Surrogate-model predictions

| Formula | System | Functional | Remark | Position of the +1/0 level above the VBM [eV] |
|---|---|---|---|---|
| 3C-SiC | O_C-Cr_i complex | ML-estimated HSE06 | shallow levels aren't counted | 1.98 |